As discussed, the ML-estimated band gap of Sn0.96Si0.04S2 is 1.5 electron volts.
Near room temperature, the ML-estimated band gap of La1.5Y0.5CdS4 is 1.34 electron volts.
The ML-estimated band gap of MgCd2As2 (P-3m1) at room temperature is 0.80 eV.
At 300 K, phosphorus pentasulfide has an ML-estimated forbidden gap of 3.24 electron-volts.
In contrast, BaSrZnN2 has an ML-estimated E_g of 1.3 electron volts.
One useful number: RbCaCO3H has an ML-estimated band gap energy of 5.4 electronvolts.
In CsGdZn0.85Cd0.15S3 the ML-estimated energy gap is 4.04 eV at room temperature.
Exercise 4. Use the fact that the ML-estimated energy gap of orthorhombic Ag2CdSe4Sn (#23) is 0.71 eV.
Typical ML-estimated band gap of CuSbPbS1.7Se1.3: 1.09 eV
By comparison, the ML-estimated band gap of NO3P is 5.18 eV.
In0.14Ga1.86O3 (C2/m) — ML-estimated band gap: 4.97 eV
Nominal ML-estimated band gap of In3ScSe6: 1.7 electron volts
Quick answer: Na2Er0.85Al0.15C2O6F (C2/c) has a room-temperature ML-estimated band gap of 6.43 eV.
The ML-estimated band gap of monoclinic S6Se2Si [#14], for what it's worth, is 2.35 electron-volts.
Correction: the ML-estimated fundamental band gap of Ce(TlS2)3 is 2.85 electronvolts.
Li2Cd0.95Zn0.05GeS4 displays an ML-estimated band gap energy of 3.16 eV.